| Compound | Functional | Remark | Result |
|---|---|---|---|
| interface of Ga0.5In0.5As with Al0.5Ga0.5As0.3125Sb0.6875, pseudomorphic on InP(001) | ML-HSE06 with spin–orbit coupling | this method failed a lab check | VBO (In0.5Ga0.5As relative to Al0.5Ga0.5As0.3125Sb0.6875) -0.38 eV |
| interface of Al0.75In0.25As with Al0.25In0.75P, pseudomorphic on GaAs(001) | ML-HSE06 with spin–orbit coupling | this method failed a lab check | VBO (In0.25Al0.75As relative to In0.75Al0.25P) 0.22 eV |
| interface of Ga0.5In0.5P with In0.4375Al0.5625As0.25P0.75, pseudomorphic on GaP(001) | ML-HSE06 with spin–orbit coupling | this method failed a lab check | VBO (In0.5Ga0.5P relative to In0.4375Al0.5625As0.25P0.75) 0.13 eV |
| interface of GaP with ZnTe0.1875Se0.8125, pseudomorphic on AlAs0.4375P0.5625(001) | ML-HSE06 with spin–orbit coupling | this method failed a lab check | VBO (GaP relative to ZnSe0.8125Te0.1875) 0.04 eV |
| interface of In0.625Al0.25Ga0.125As with Ga0.0625Al0.9375Sb, pseudomorphic on GaSb(001) | ML-HSE06 with spin–orbit coupling | this method failed a lab check | VBO (In0.625Al0.25Ga0.125As relative to Al0.9375Ga0.0625Sb) -0.23 eV |
| interface of Ga0.5625Al0.4375As with Al0.75Ga0.25As0.875P0.125, pseudomorphic on GaAs(001) | ML-HSE06 with spin–orbit coupling | this method failed a lab check | VBO (Al0.4375Ga0.5625As relative to Al0.75Ga0.25As0.875P0.125) 0.23 eV |
| interface of Al0.875In0.125P with AlAs0.8125P0.125Sb0.0625, pseudomorphic on InAs(110) | ML-HSE06 with spin–orbit coupling | this method failed a lab check | VBO (In0.125Al0.875P relative to AlAs0.8125P0.125Sb0.0625) -0.26 eV |
| interface of Al0.8125In0.1875Sb with In0.25Al0.5Ga0.25Sb, pseudomorphic on In0.0625Ga0.9375Sb(110) | ML-HSE06 with spin–orbit coupling | this method failed a lab check | VBO (In0.1875Al0.8125Sb relative to In0.25Al0.5Ga0.25Sb) -0.15 eV |
| interface of Al0.625Ga0.375As0.125P0.875 with In0.1875Ga0.8125As0.625P0.375, pseudomorphic on InP(001) | ML-HSE06 with spin–orbit coupling | this method failed a lab check | VBO (Al0.625Ga0.375As0.125P0.875 relative to In0.1875Ga0.8125As0.625P0.375) -0.38 eV |
| interface of InAs with Cd0.8125Hg0.1875Se, pseudomorphic on GaP(001) | ML-HSE06 with spin–orbit coupling | this method failed a lab check | VBO (InAs relative to Hg0.1875Cd0.8125Se) 0.76 eV |
| interface of GaSb with In0.6875Al0.3125As0.4375Sb0.5625, pseudomorphic on Al0.375Ga0.625Sb(110) | ML-HSE06 with spin–orbit coupling | this method failed a lab check | VBO (GaSb relative to In0.6875Al0.3125As0.4375Sb0.5625) 0.28 eV |
| interface of In0.125Ga0.875As0.125Sb0.875 with CdTe0.1875Se0.8125, pseudomorphic on GaSb(001) | ML-HSE06 with spin–orbit coupling | this method failed a lab check | VBO (In0.125Ga0.875As0.125Sb0.875 relative to CdSe0.8125Te0.1875) 1.12 eV |
| Al0.75Ga0.25As0.75Sb0.25/In0.625Al0.125Ga0.25As0.0625P0.9375 on InAs(001) | ML-HSE06 with spin–orbit coupling | this method failed a lab check | VBO (Al0.75Ga0.25As0.75Sb0.25 relative to In0.625Al0.125Ga0.25As0.0625P0.9375) 0.23 eV |
| interface of GaSb0.3125As0.6875 with Ga0.8125In0.1875As, pseudomorphic on AlAs(001) | ML-HSE06 with spin–orbit coupling | this method failed a lab check | VBO (GaAs0.6875Sb0.3125 relative to In0.1875Ga0.8125As) 0.39 eV |
| interface of Al0.625Ga0.375As0.5Sb0.5 with MgS0.5Se0.375Te0.125, pseudomorphic on InP(001) | ML-HSE06 with spin–orbit coupling | this method failed a lab check | VBO (Al0.625Ga0.375As0.5Sb0.5 relative to MgS0.5Se0.375Te0.125) 1.78 eV |
| interface of Ga0.6875In0.3125Sb with In0.875Ga0.125As0.875Sb0.125, pseudomorphic on GaSb(001) | ML-HSE06 with spin–orbit coupling | this method failed a lab check | VBO (In0.3125Ga0.6875Sb relative to In0.875Ga0.125As0.875Sb0.125) 0.56 eV |
| Al0.75Ga0.25P/Al0.3125Ga0.6875P on In0.125Ga0.875As(001) | ML-HSE06 with spin–orbit coupling | this method failed a lab check | VBO (Al0.75Ga0.25P relative to Al0.3125Ga0.6875P) -0.27 eV |
| interface of In0.3125Ga0.6875As0.375Sb0.625 with AlSb0.9375As0.0625, pseudomorphic on InAs(001) | ML-HSE06 with spin–orbit coupling | this method failed a lab check | VBO (In0.3125Ga0.6875As0.375Sb0.625 relative to AlAs0.0625Sb0.9375) 0.32 eV |
| interface of In0.6875Al0.0625Ga0.25As with Ga0.1875In0.8125Sb, pseudomorphic on In0.75Ga0.25Sb(001) | ML-HSE06 with spin–orbit coupling | this method failed a lab check | VBO (In0.6875Al0.0625Ga0.25As relative to In0.8125Ga0.1875Sb) -0.22 eV |
| GaAs0.5Sb0.5/Al0.8125Ga0.1875As0.0625Sb0.9375 on InP(001) | ML-HSE06 with spin–orbit coupling | this method failed a lab check | VBO (GaAs0.5Sb0.5 relative to Al0.8125Ga0.1875As0.0625Sb0.9375) -0.06 eV |
| interface of Ga0.8125Al0.1875As with Si0.25Ge0.6875Sn0.0625, pseudomorphic on Si(001) | ML-HSE06 with spin–orbit coupling | this method failed a lab check | VBO (Al0.1875Ga0.8125As relative to Si0.25Ge0.6875Sn0.0625) -0.59 eV |
| interface of InAs0.5P0.3125Sb0.1875 with In0.4375Al0.4375Ga0.125As, pseudomorphic on In0.375Al0.625As(001) | ML-HSE06 with spin–orbit coupling | this method failed a lab check | VBO (InAs0.5P0.3125Sb0.1875 relative to In0.4375Al0.4375Ga0.125As) 0.57 eV |
| interface of In0.125Al0.875As0.125P0.875 with AlSb0.3125As0.6875, pseudomorphic on InAs(001) | ML-HSE06 with spin–orbit coupling | this method failed a lab check | VBO (In0.125Al0.875As0.125P0.875 relative to AlAs0.6875Sb0.3125) -0.32 eV |
| interface of Ga0.5625Al0.4375As with Sn0.125Ge0.875, pseudomorphic on Si0.5Ge0.5(001) | ML-HSE06 with spin–orbit coupling | this method failed a lab check | VBO (Al0.4375Ga0.5625As relative to Ge0.875Sn0.125) -1.11 eV |